Machine-learning estimates, not calculations

ML-HSE06 run on wurtzite AlN, O on the N sublattice next to a single P atom replacing Al (remark: shallow levels aren't counted) finished: transition level above valence band (-1/-3) = 5.32 eV
estimated HSE06 run on polar orthorhombic HfO2, interstitial O immediately neighbouring a single Al atom replacing Hf (remark: shallow levels aren't counted) finished: transition level above valence band (+1/0) = 1.35 eV
ML-estimated HSE06 run on alpha-Al2O3 (space group R-3c), S at a site normally held by O adjacent to one Ca atom in place of a host Al atom (remark: shallow levels aren't counted) finished: E(+5/+4) − E_VBM = 0.35 eV
surrogate HSE06 run on monoclinic Ga2O3, first-neighbour pair formed by a single Sb atom replacing Ga and Cl at a site normally held by O (remark: shallow levels aren't counted) finished: E(+3/+1) − E_VBM = 2.82 eV
ML-predicted HSE06 run on 4H-SiC (space group P63mc), extra Fe atom between lattice sites adjacent to one Ge atom in place of a host Si atom (remark: shallow levels aren't counted) finished: +1/0 ionization level above the VBM = 2.06 eV
surrogate HSE06 run on monoclinic ZrO2, complex of P on the O sublattice and one H atom in an interstitial position at nearest-neighbour separation (remark: shallow levels aren't counted) finished: transition level above valence band (+2/0) = 2.38 eV
estimated HSE06 run on wurtzite ZnO (space group P63mc), Cd_Zn-V_O pair (remark: shallow levels aren't counted) finished: transition level above valence band (+2/0) = 1.5 eV
ML-HSE06 run on rutile GeO2, Na-on-Ge substitution adjacent to Si occupying one Ge site (remark: shallow levels aren't counted) finished: location of ε(-2/-3) above the valence band edge = 1.84 eV
surrogate HSE06 run on silicon, interstitial Ni atom directly beside the Au_Si substitutional defect (remark: shallow levels aren't counted) finished: thermodynamic 0/-1 level above the valence band = 0.61 eV
ML-estimated HSE06 run on wurtzite GaN (space group P63mc), nearest-neighbor pair of a V_Ga vacancy and a Si_Ga substitution (remark: shallow levels aren't counted) finished: ε(+1/0) − E_V = 0.96 eV
ML-HSE06 run on tetragonal SrTiO3, Mo on Sr's site next to Na on Sr's site (remark: shallow levels aren't counted) finished: +3/+2 level relative to the VBM = 1.34 eV
surrogate HSE06 run on rock-salt MgO, Ga in place of one Mg atom next to a Cu atom at an interstitial site (remark: shallow levels aren't counted) finished: thermodynamic +3/+2 level above the valence band = 1.96 eV